ML-r²SCAN+rVV10 gives Al14Ca3Rb2Sb18 [Pna21, No. 33] a bulk modulus B_0 of 42 GPa.

ML-r2SCAN predicts that the CoGe2LaPr (101) surface [I4mm, No. 107] has a work function Φ of 2.7 eV.

ML-r2SCAN predicts that CuPt2Rh [Cmmm, No. 65] has a ħω_p of 7.2 eV.

ML-HSE06 gives the V_{Ta} defect in sodium metatantalate [R-3, No. 148] (remark: further charges may be stable) a (0/-1) acceptor level above the valence band of 2.4 eV.

ML-r²SCANh gives LaLi2NaP2 [P-3m1, No. 164] (remark: without LO-TO splitting) a highest phonon wavenumber at q = 0 (without LO–TO splitting) of 403 1/cm.

ML-r²SCAN+rVV10 predicts that US4I [P-1] has an electron effective mass of 12 m0.

ML-r2SCAN predicts that AlBLiN4P [I-4, No. 82] has a directionally averaged lattice thermal conductivity κ_l at 300 K for a monoisotopic composition (Peierls–Boltzmann equation, r2SCAN) of 73 W m⁻¹ K⁻¹.

ML-r2SCAN gives NaIO2F2 [Cmcm] a static k value of 6.4.

ML-r²SCAN+rVV10 gives copper aluminum disulfide (110) with a rhombohedral lanthanum aluminate (10-14) overlayer (remark: this method failed a lab check) an interfacial work of separation of 1.7 J/m2.

ML-r2SCAN predicts that a dilute Sn solute in elemental gallium [I41/amd, No. 141] has a ΔH_sol (elemental solute reference) of 0.7 eV.

ML-r2SCAN predicts that Nb2Rh3Zn [P4/mmm, No. 123] has a ħω_p of 6.0 eV.

ML-r2SCAN gives the interface between Ru3Ta and silica (remark: a learned potential made the glass; this method failed a lab check) a Φ_m,eff of 4.2 eV.

ML-HSE06 predicts that interstitial N in MgCN2 [I-4m2] (remark: further charges may be stable) has a (0/-1) acceptor level above the valence band of 2.3 eV.

ML-r2SCAN predicts that BaMoSiO6·H2O [P21/c, No. 14] has a hole effective mass m_p* of 9 m0.

ML-HSE06 predicts that Ba8Cu3LaMo4O24 [P2, No. 3] has an estimated VBM–CBM gap of 2.0 eV.

ML-r2SCAN gives AlCr2Sn3C4 [P21/c] a ħω_p of 3.9 eV.

ML-HSE06 on a learned potential's paths gives vacancy-mediated Rb self-diffusion in AgK2O2Rb [Pnnm, No. 58] (ion charge: 2, path: the easiest) a migration energy barrier of 0.5 eV.

ML-r²SCAN+U+rVV10 gives BrCa2CoO3 [P4/nmm, No. 129] a hole effective mass m_p* of 1.1 m0.

ML-r²SCAN+rVV10 predicts that a-Ga0.41Zn0.31In0.28O1.345 (remark: a learned potential made the glass) has a modulus of elasticity in tension of 103 GPa.

ML-r2SCAN gives Ba11Cd8Mg14 [C2/m, No. 12] a formation energy of -0.2 eV atom⁻¹.

ML-r²SCAN+rVV10 gives a-Ca0.52Si0.44Zr0.04O1.48 (remark: a learned potential made the glass) a density of 2.9 g/cm³.

ML-r²SCAN+rVV10 gives amorphous Cu75Hf25 oxynitride with 11% N (remark: a learned potential made the glass) a modulus of elasticity in tension of 92 GPa.

ML-HSE06 predicts that CaF6Li2Sr [Pmc21, No. 26] has an estimated VBM–CBM gap of 9.9 eV.

ML-GW (G0W0 from r²SCAN) gives Ca3Pd3S13Sn4 [Aea2, No. 41] an estimated VBM–CBM gap of 1.8 eV.